Surrogate-model predictions

1. Hf(10-10) on GaF3(01-12): estimated r2SCAN+rVV10 (remark: this method failed a lab check: work of separation) work of separation 2.8 J/m^2
2. Pm-3m Ti3InN(100) on P213 CoSi(100): estimated r2SCAN+rVV10 work of separation 4.05 J/m^2
3. ThN(100) on tetragonal YSi2(101): estimated r2SCAN+rVV10 work of separation 1.7 J/m^2
4. WSi2(001) on Nb2GaC(10-10): estimated r2SCAN+rVV10 work of separation 2.54 J/m^2